None of the values below was calculated or measured; each is a machine-learned estimate of what the named method would yield. Some random noise has been added.

The entry for Hf at an interstitial site located at the SiGe(100)/amorphous SiO₁.₂₂N₀.₅₂ boundary (remark: an idealized interface; a learned potential made the glass) records the ML-predicted r2SCAN minimum segregation energy (interface minus semiconductor interior, at the most favourable site) as -5.20 eV.
With the ML-predicted r2SCAN functional, the work of separation for Cd(0001) in contact with ZrO₂(101) (tetragonal zirconia structure) across an interface containing 2/3 ML of O (remark: not checked against measurements) works out to 0.3 J m⁻².
Next is a complex of interstitial H and interstitial vanadium in alpha-gallium nitride, where ML-predicted HSE06 puts the association energy (energy cost of separating the pair) for neutral defects at 1.7 eV.
For a system consisting of the Pt_i defect at the plane of contact between amorphous Y₀.₉Hf₀.₁O₁.₅₅ and SiGe₃(001) (remark: an idealized interface; a learned potential made the glass), the ML-predicted r2SCAN interfacial segregation energy (energy at the preferred interface site, taking the semiconductor interior as zero) is -0.4 eV.
For Sn at a site normally held by Si at the junction of LaGa₂ and Si(110) (remark: an idealized interface), the interfacial dopant segregation energy at the ML-predicted r2SCAN level of theory is about -0.45 eV.
Our ML-predicted r2SCAN estimate of the interfacial work of separation for Rh(001) on SiC(101̄0) (4H structure) with 0.15 ML of N trapped beneath the film (remark: not checked against measurements) is about 3.4 J m⁻².
Our ML-predicted r2SCAN estimate of the dopant segregation energy (best interface site relative to the semiconductor interior, negative if the interface is preferred) for NbSi₂ (CrSi2 type) on SiGe(100) with interstitial vanadium at the interface (remark: an idealized interface) is -2.42 eV.
ML-predicted r2SCAN | the Zr interstitial at the interface that Ge(110) forms with WSi₂ (remark: an idealized interface) | segregation energy (dopant energy at the best interface site minus that inside the semiconductor) | -3.27 eV
In the case of the RhSi (FeSi type)/SiGe(100) interface with interstitial Co (remark: an idealized interface), the solute segregation energy (energy with the dopant at its preferred interface site less that with it in the semiconductor) from ML-predicted r2SCAN is about -2.4 eV.
If you need the E_bind (positive means attraction) for neutral defects for the Se_O–Cu_Sc complex in cubic scandium oxide (Ia-3, No. 206), ML-predicted HSE06 gives about 1.36 eV.
